Approximate values from a learned model for materials that may not exist:

Q: What does ML-r2SCAN+rVV10 with HSE06 band edges give for rhombohedral KLuS2(0001)/cubic AlP(111)A, fit 2?
A: The barrier height for electrons going from AlP to KLuS2 is 2.77 eV.

Q: What does ML-r2SCAN+rVV10 with HSE06 band edges give for Fm-3m MgS(100) on P63/mmc CuScO2(11-20)?
A: The barrier height for electrons going from CuScO2 to MgS is -0.03 eV.

Task: estimate the ML-r2SCAN+rVV10 with HSE06 band edges result for hexagonal BN(0001)/rhombohedral KYS2(10-14).
Answer: barrier height for electrons going from KYS2 to BN 0.93 eV

Task: estimate the ML-r2SCAN+rVV10 with HSE06 band edges result for cubic NaBr(100)/trigonal InSiTe3(0001).
Answer: barrier height for electrons going from InSiTe3 to NaBr 3.04 eV

Task: estimate the ML-r2SCAN+rVV10 with HSE06 band edges result for Fm-3m LiCl(100) on Fd-3m Ge(110).
Answer: barrier height for electrons going from Ge to LiCl 3.77 eV

Task: estimate the ML-r2SCAN+rVV10 with HSE06 band edges result for C2/c Nb2O5(001) on P63/mmc BaAgSb(10-12), fit 3.
Answer: barrier height for electrons going from BaAgSb to Nb2O5 -0.40 eV

Q: What does ML-r2SCAN+rVV10 with HSE06 band edges give for tetragonal Sr2TiO4(001)/tetragonal ZnP2(001), fit 2?
A: The barrier height for electrons going from ZnP2 to Sr2TiO4 is -0.42 eV.

Task: estimate the ML-r2SCAN+rVV10 with HSE06 band edges result for P63/mmc Zr2N2S(0001) on F-43m InP(110).
Answer: barrier height for electrons going from InP to Zr2N2S -0.43 eV